Crystal  Space group  Functional  A^U
GaN2Ti  P63/mmc  ML-r2SCAN meta-GGA  0.64
BaGe2La9S8  P-3m1  ML-r2SCAN meta-GGA  1.11